Every entry in this file is a machine-learned estimate of what the listed functional would return, not a calculated or measured result. Some random noise has been added.

Question: For the S interstitial and P substituting for Se on neighbouring sites in ZnSe, what is the neutral complex binding energy in ML-predicted HSE06? Answer: 1.17 eV.
The short answer is that the ML-predicted HSE06 binding energy (separated minus paired, all defects neutral) for the first-neighbour pair formed by the C_S substitutional defect and a single Mg atom replacing W in monolayer WS2 is 1.25 eV.
Density functional theory with ML-predicted HSE06 puts the pair binding energy (energy of the isolated neutral defects minus that of the neutral pair) for S substituting for O and Ge substituting for Al side by side in α-Al2O3 at 0.1 eV.
Within the ML-predicted r2SCAN approximation, the bulk-to-interface segregation energy for a single S interstitial at the interface of TiSi on SiGe(001) (remark: an idealized interface) takes the value -2.3 eV.
The ML-predicted HSE06 functional places the interstitial-to-cluster binding energy for the N interstitial bound to a monovacancy with two Sb substituted in its first shell in silicon (remark: all defects neutral) at 2.8 eV.
When the Cr_Si substitutional defect and P occupying one Ge site side by side in SiGe (F-43m) is treated with ML-predicted HSE06, the neutral binding energy (referenced to the two isolated neutral defects, positive if pairing is favoured) is 1.95 eV.
